# Surrogate-model predictions for materials that may not exist (not calculations)

| Compound | Symmetry | Functional | Result |
|---|---|---|---|
| AlBiIn | P42/nmc | ML-DFT-r2SCAN | plasma frequency 5.92 eV |
| NbS5Y4 | I4/m | ML-r²SCAN+rVV10 | plasma frequency 3.93 eV |
| CoNi6Zn | Fm-3m | ML-DFT-r2SCAN | plasma frequency 5.74 eV |
| BaIn4Rh2Sn9Ta8 | P21/m | ML-DFT-r2SCAN | plasma frequency 2.15 eV |
| Hf2HgRb3Y3 | Amm2 | an ML model of the bands' velocities (r²SCAN, with PBEsol's spin-orbit correction) | plasma energy in r2SCAN 1.63 eV |
| CoInZn2 | Cmcm | ML-DFT-r2SCAN | plasma frequency 2.96 eV |
| Ga7Ge2 | Pmma | ML-DFT-r2SCAN | plasma frequency 7.00 eV |
| B4La13N12PSn | P1 | ML-r²SCAN+rVV10 | plasma frequency 1.46 eV |